Compound & Theory & Remark & Valence band step from the second layer to the first layer [eV] \\
\hline
La0.5Bi0.5InO3–LaInO3 heterointerface on a (001) K0.5Na0.5NbO3 substrate & an ML model of a dielectric-dependent hybrid + spin-orbit coupling & this method failed a lab check & 0.63 \\